Task: estimate the ML-HSE06 with spin–orbit coupling result for the In0.5625Al0.25Ga0.1875As/MgSe heterojunction on a (001) GaAs0.0625Sb0.9375 substrate (remark: this method failed a lab check).
Answer: electron barrier from the first layer into the second 0.94 eV

Task: estimate the ML-r²SCAN result for ScTaIr2Sn2 [R3m].
Answer: shear modulus 64 GPa